formula & theory & remark & result \\
\hline
Ba$_{0.5}$Sr$_{0.5}$Sn$_{0.25}$Ge$_{0.75}$O$_3$/PbSnO$_3$ heterojunction on Ba$_{0.5}$Sr$_{0.5}$Sn$_{0.25}$Ti$_{0.75}$O$_3$(001) & an ML model of a dielectric-dependent hybrid + spin-orbit coupling & this method failed a lab check & valence band offset E$_v$(Ba$_{0.5}$Sr$_{0.5}$Sn$_{0.25}$Ge$_{0.75}$O$_3$) − E$_v$(PbSnO$_3$) -0.48 eV \\
BiLuO$_3$/BaSnO$_3$ heterojunction on Ba$_{0.5}$Pb$_{0.5}$Hf$_{0.75}$Ge$_{0.25}$O$_3$(001) & an ML model of a dielectric-dependent hybrid + spin-orbit coupling & this method failed a lab check & valence band offset E$_v$(BiLuO$_3$) − E$_v$(BaSnO$_3$) 1.54 eV \\
Ba0.5Sr0.5TiO3/SrZr0.75Hf0.25O3 on KNbO3(001) & an ML model of a dielectric-dependent hybrid + spin-orbit coupling & this method failed a lab check & valence band offset E$_v$(Ba$_{0.5}$Sr$_{0.5}$TiO$_3$) − E$_v$(SrZr$_{0.75}$Hf$_{0.25}$O$_3$) 0.82 eV \\
Sr0.5Pb0.5ZrO3/YInO3 on PbGeO3(001) & an ML model of a dielectric-dependent hybrid + spin-orbit coupling & this method failed a lab check & valence band offset E$_v$(Sr$_{0.5}$Pb$_{0.5}$ZrO$_3$) − E$_v$(YInO$_3$) 0.79 eV \\